Machine-learning estimates, not calculations

monoclinic HZO (space group Pc), Zr–B defect pair (ZrO–BZr), an ordered alloy by estimated hybrid DFT (HSE06) -> binding energy (positive if they attract) (B_Zr(0) + Zr_O(+6) → B_Zr–Zr_O(+6)) 3.33 eV
cubic carbon (space group Fd3̄m), Sn–F defect pair (SnC–FC) by surrogate hybrid DFT (HSE06) -> binding energy (positive if they attract) (F_C(+2) + Sn_C(0) → F_C–Sn_C(+2)) 3.23 eV
silicon, Ni–Fe defect pair (Niᵢ–Feᵢ) by estimated hybrid DFT (HSE06) -> binding energy (positive if they attract) (Fe_i(0) + Ni_i(0) → Fe_i–Ni_i(0)) 0.18 eV
monoclinic IGZO (space group P2/m), O–Cr defect pair (Oᵢ–Crᵢ), an ordered alloy by ML-hybrid DFT (HSE06) -> binding energy (positive if they attract) (Cr_i(0) + O_i(0) → Cr_i–O_i(0)) 1.65 eV
2H-WSe2 (space group P63/mmc), Cu on W's site next to Si on W's site by surrogate hybrid DFT (HSE06) -> binding energy (positive if they attract) (Cu_W(0) + Si_W(0) → Cu_W–Si_W(0)) 0.46 eV
bixbyite In2O3 (space group Ia-3), Se on O's site next to Zr on In's site by ML-predicted hybrid DFT (HSE06) -> binding energy (positive if they attract) (Se_O(0) + Zr_In(+1) → Se_O–Zr_In(+1)) -0.14 eV
monoclinic hafnium oxide, Li–Nb defect pair (Liᵢ–Nb_Hf) by estimated hybrid DFT (HSE06) -> binding energy (positive if they attract) (between neutral defects) 1.45 eV
zircon (ZrSiO₄), Sn–Ag defect pair (SnZr–AgSi) by ML-hybrid DFT (HSE06) -> binding energy (positive if they attract) (Ag_Si(+1) + Sn_Zr(0) → Ag_Si–Sn_Zr(+1)) 0.36 eV